Learned estimates of DFT results for known or invented materials (not calculations):

[ML-r²SCAN+U] AgF5Fe in C2/c, at 300 K: lattice thermal conductivity without isotope scattering = 1.97 W/m-K